1. Th7Zn15O29 (space group P-1), at 300 K: ML-r2SCAN κ-weighted median phonon speed 2.42 km s⁻¹
2. O8 S2 Sc1 Tl1 (space group P3̄m1): ML-r²SCAN shifted to the HSE06 gap+SOC photovoltaic efficiency limit of a 0.5 μm film from direct optical transitions 0.0 %